Estimates from a network trained on simulations for real and hypothetical materials (not first-principles results)

Calculations on Mg9SrSn2 (No. 123) with ML-r2SCAN yield a permittivity at 633 nm (ε1) of -16.7.
With ML-r2SCAN, we obtain for Pd3SbTe (Pmc21) a permittivity at 633 nm (ε1) of -6.9.
Calculations on Zr7ScCo3As5 (No. 141) with ML-r2SCAN yield a permittivity at 633 nm (ε1) of 4.4.
With ML-r2SCAN, we obtain for AlGaPd2Pt4 (P4/mmm) a permittivity at 633 nm (ε1) of -2.8.
Calculations on TaBiMn (No. 189) with ML-r2SCAN yield a permittivity at 633 nm (ε1) of 4.9.
With ML-r2SCAN, we obtain for ordered Hf0.75Zr0.25Si (No. 63) a permittivity at 633 nm (ε1) of 0.4.
With ML-r2SCAN, we obtain for Cu2MoSi (No. 225) a permittivity at 633 nm (ε1) of 4.7.
Calculations on Sm4GeN3 (No. 194) with ML-r2SCAN yield a permittivity at 633 nm (ε1) of 0.9.
With ML-r2SCAN, we obtain for Nb3Al2Pd4Ru9 (No. 164) a permittivity at 633 nm (ε1) of 0.4.
With ML-r2SCAN, we obtain for ZrAl2Zn (No. 123) a permittivity at 633 nm (ε1) of 10.4.
Calculations on Ta2AlRe2B3Sb (No. 139) with ML-r2SCAN yield a permittivity at 633 nm (ε1) of 9.8.
With ML-r2SCAN, we obtain for Ni2RhSi (No. 12) a permittivity at 633 nm (ε1) of -4.8.
With ML-r2SCAN, we obtain for HfZrCoCu (Amm2) a permittivity at 633 nm (ε1) of -2.0.
Calculations on MnFe2Pt3 (P4/mmm) with ML-r2SCAN yield a permittivity at 633 nm (ε1) of 3.0.
Calculations on Y2Pd2Ge3 (Cmcm) with ML-r2SCAN yield a permittivity at 633 nm (ε1) of 6.2.
With ML-r2SCAN, we obtain for MgGaSi5Ni12C5 (No. 156) a permittivity at 633 nm (ε1) of 3.4.
Calculations on Sc6V3Tc2S3O2 (No. 46) with ML-r2SCAN yield a permittivity at 633 nm (ε1) of 5.8.
Calculations on Pd6Cu3Zn2 (No. 71) with ML-r2SCAN yield a permittivity at 633 nm (ε1) of -8.6.
Calculations on Ba4PaGaAg3 (No. 156) with ML-r2SCAN yield a permittivity at 633 nm (ε1) of -4.5.
Calculations on ordered SnGa0.5Al0.5 (No. 51) with ML-r2SCAN yield a permittivity at 633 nm (ε1) of -25.4.
With ML-r2SCAN, we obtain for Ca3PdAu8 (No. 160) a permittivity at 633 nm (ε1) of -8.7.
With ML-r2SCAN, we obtain for SrPt2ZnAl (No. 119) a permittivity at 633 nm (ε1) of -7.6.
Calculations on MnCo5Pt4 (No. 2) with ML-r2SCAN yield a permittivity at 633 nm (ε1) of -6.5.
Calculations on Zr6Ta6Al2Pt5Au5 (No. 1) with ML-r2SCAN yield a permittivity at 633 nm (ε1) of 3.9.